Surrogate-model predictions

1. 3C-SiC [F-43m], Be on C's site next to P on Si's site: ML-DFT-HSE06 binding energy Eb for EF at the VBM (energy released on pairing) 0.79 eV
2. diamond cubic Si, copper-potassium pair (Cu_{i}–K_{i}): ML-estimated DFT-HSE06 binding energy Eb for neutral pair from neutral constituents (energy released on pairing) 0.33 eV
3. monoclinic HfO2, lithium-manganese pair (Li_{Hf}–Mn_{Hf}): estimated DFT-HSE06 binding energy Eb for (Li_{Hf}-Mn_{Hf})′′ from Li_{Hf}′ + Mn_{Hf}′ (energy released on pairing) 0.94 eV
4. β-Ga2O3 [C2/m], Cd on Ga's site next to interstitial Li: estimated DFT-HSE06 binding energy Eb for (Cd_{Ga}-Li_{i})• from Cd_{Ga}× + Li_{i}• (energy released on pairing) 0.25 eV
5. wurtzite AlN, beryllium-tungsten pair (Be_{Al}–W_{Al}): ML-estimated DFT-HSE06 binding energy Eb for (Be_{Al}-W_{Al})• from Be_{Al}′ + W_{Al}•• (energy released on pairing) 1.15 eV